{"compound": "YAc3Rb4Si4Te4O12", "space_group": "P21/m", "method": "ML-r²SCAN", "direction-averaged phonon thermal conductivity of the isotopically pure crystal at 300 K from the Boltzmann transport equation with r2SCAN [W/m·K]": 0.92}
{"compound": "Mg2Ga2Te2S3", "space_group": "P-3m1", "system": "at 300 K", "method": "ML-r2SCAN+rVV10", "isotopically pure κ_ph [W/m·K]": 4.1}